CuCaO₂ (Cmcm, orthorhombic) / ML-r2SCAN / mean linear thermal expansion at 300 K 12.0 ppm/K
Pb₂Y (I4/mmm, tetragonal) / ML-r2SCAN / estimated band gap 0.00 eV
CdLiSb (201) surface (Pnma, orthorhombic) / ML-r2SCAN / surface energy 0.40 J/m²
ZrGe8Pb3Se24 (P1), (100) surface / an ML model of the study of adsorption in HSE06 (starting from r²SCAN+rVV10's structures) / adsorption energy of CO by HSE06 -0.21 eV
Bi₂Y₄Ca₆O₁₅ (P1̄, triclinic) / ML-r2SCAN (remark: without LO-TO splitting) / highest zone-center phonon 591 cm⁻¹
Tl₃CsBr₄ (Pm3̄m, cubic) / ML-r²SCAN+rVV10 / shear modulus 7.5 GPa
Sn₇TiCr₈As₈O₄₈ (C2, monoclinic) / ML-r²SCAN+U / estimated band gap 2.04 eV
Co₂₁Al₂Tb₁₄Si₃₆ (Ibam, orthorhombic) / ML-r2SCAN / formation energy -0.72 eV per atom
HgKPO₄ (Pc, monoclinic) / ML-r2SCAN / hole mass 3.8 m_e
Au₆Ga₁₁CrBa₉ (Cmmm, orthorhombic) / ML-r²SCAN, quasi-harmonic to first order / mean linear thermal expansion at 300 K by r2SCAN 18.2 10⁻⁶/K
P-4m2 AlInP2(001) [zincblende (100)] on Cmme Pb2OClF(010) / ML-r²SCAN+rVV10 with HSE06 band edges / valence offset (film less substrate) 1.87 eV
amorphous Hf46Zr38Ti9Lu7 oxide / ML-r²SCAN+rVV10 (remark: a learned potential made the glass) / density 7.50 g/cm³